Learned estimates of DFT results for known or invented materials (not first-principles results):

CsRe3S4Br2 [P21/c] by ML-r2SCAN+rVV10 → ρ 6.28 g/cc
La2RhSi [#38] by ML-r2SCAN → resistivity–mean free path product (ρλ) 19.9 ×10⁻¹⁶ Ω m²
Hf3Zn2Ir [#65] by ML-r2SCAN → Fermi-level DOS including spin-orbit effects 0.527 per eV per atom
Lu2HfO5 [#63], Cl incorporated on the O sublattice (Cl_{O}), growth conditions most conducive to defect formation by ML-r2SCAN with HSE06 band edges (remark: further charges may be stable) → energy of formation for net charge -1 with the electron chemical potential at the VBM 6.91 eV